Surrogate-model predictions

## cubic GaSb (111)A/rhombohedral RbSmSe2 (0001) interface
ML-predicted r2SCAN+rVV10 results
work per unit area to separate the interface into two free surfaces: 0.3 J/m2

## Zr (0001) on top of Mo2N (101)
ML-predicted r2SCAN+rVV10 results
remark: this method has passed no lab check, and failed one on pairs that react
reversible work per unit area to separate the interface into two free surfaces: 4.76 J/m2

## WC-type MoP (10-11)/cubic ScSb (100) interface
ML-predicted r2SCAN+rVV10 results
work per unit area to separate the interface into two free surfaces: 2.46 J/m2

## monoclinic MoO2 (100)/WC-type ZrTe (10-11) interface
ML-predicted r2SCAN+rVV10 results
work per unit area to separate the interface into two free surfaces: 2.76 J/m2

## tetragonal LaOCl (001)/cubic AlP (100) interface
ML-predicted r2SCAN+rVV10 results
work per unit area to separate the interface into two free surfaces: 0.34 J/m2

## cubic Ti2C (100)/tetragonal Ba2CaWO6 (001) interface
ML-predicted r2SCAN+rVV10 results
remark: this method failed a lab check: work of separation
work per unit area to separate the interface into two free surfaces: 3.01 J/m2

## α-Pa (101)/tetragonal CdGeAs2 (100) interface
ML-predicted r2SCAN+rVV10 results
remark: this method failed a lab check: work of separation
work per unit area to separate the interface into two free surfaces: 2.68 J/m2

## cubic ScB12 (100)/rock-salt LaBi (100) interface
ML-predicted r2SCAN+rVV10 results
work per unit area to separate the interface into two free surfaces: 1.6 J/m2

## trigonal HfS2 (0001)/rhombohedral Sb2Te3 (0001) interface
ML-predicted r2SCAN+rVV10 results
work per unit area to separate the interface into two free surfaces: 0.24 J/m2

## Pm-3m TiRe(100) on Imm2 Cu2SnTe3(101)
ML-predicted r2SCAN+rVV10 results
work per unit area to separate the interface into two free surfaces: 2.87 J/m2

## Fd-3m SrPd2(100) on Pm-3m SrTiO3(100)
ML-predicted r2SCAN+rVV10 results
remark: this method failed a lab check: work of separation
work per unit area to separate the interface into two free surfaces: 1.77 J/m2

## Cmcm CaPtO3(011) on P-3m1 CaMg2N2(0001)
ML-predicted r2SCAN+rVV10 results
work per unit area to separate the interface into two free surfaces: 1.98 J/m2

## hexagonal WN (10-10)/α2-Ti3Al (20-21) interface
ML-predicted r2SCAN+rVV10 results
work per unit area to separate the interface into two free surfaces: 4.34 J/m2

## Sr (001) on top of C49-structured TiSi2 (111)
ML-predicted r2SCAN+rVV10 results
remark: this method has passed no lab check, and failed one on pairs that react
reversible work per unit area to separate the interface into two free surfaces: 1.69 J/m2

## monoclinic MoO2 (10-1)/orthorhombic Y3Ge4 (001) interface
ML-predicted r2SCAN+rVV10 results
work per unit area to separate the interface into two free surfaces: 1.7 J/m2

## hexagonal Yb3Si5 (10-11)/orthorhombic TcP3 (100) interface
ML-predicted r2SCAN+rVV10 results
remark: this method failed a lab check: work of separation
work per unit area to separate the interface into two free surfaces: 1.88 J/m2